Estimated by a model fitted to DFT

4H-SiC (P63mc), Mg on Si's site next to interstitial vanadium (V, which isn't a vacancy) by ML-predicted DFT-HSE06 (remark: shallow levels aren't counted) => trap depth Ec − Et (+/2+) 2.99 eV